Formula; Symmetry; Case; Theory; Result
Lu₃MgCo₂; P4/mmm, no. 123; neutral Lu vacancy, in the lutetium-rich limit; ML-r²SCAN; energy of formation 2.55 eV
CsAgZrSeS₂ (103̄) surface; P2₁/m, no. 11; -; ML-r2SCAN+rVV10; ionization potential 3.67 eV
Nb₂VPd; P4/mmm, no. 123; -; ML-r²SCAN; estimated electronic band gap 0.00 eV
Sc3TiC3; Cmcm; -; ML-r²SCAN; formation energy -0.65 eV/atom